Calculated results with some random noise added

When a boron substitutional on silicon complexed with a nitrogen substitutional on oxygen in quartz (SiO2) (P3221) is calculated with approximate HSE (remark: B_Si–N_O(+3) may not be converged; the host may rearrange around B_Si–N_O(+3)), the binding energy of the complex for Fermi energy at the valence band edge (> 0 is attractive) is 2.6 eV. We ran approximate HSE on a calcium substitutional on gallium complexed with a magnesium substitutional on gallium in Ga1 N1 and found that its double acceptor level (-/2-) below Ec is 2.2 eV.